Estimates, from a fitted model

# ML-estimated melting point [kelvin]; ML-estimated hardness [GPa]; ML-estimated volume per atom [Å³/atom]; ML-estimated thermal conductivity κ [W/(m K)]
PrK3Br6: 910, 0.394, 36, 0.67
CuI3K: 630, 0.70, 37, 0.460
SrO4: 870, 2.18, 14.5, 1.49
Ti1.84Ru0.16: 1600, 3.24, 17.0, 10.5
Y2Ir3: 2100, 7.4, 18.7, 10.9
Al2SrCl8: 550, 0.99, 28, 0.75
Na2SnAs2S6: 750, 0.63, 24, 1.01
HfLi8O6: 1600, 4.47, 9.1, 4.38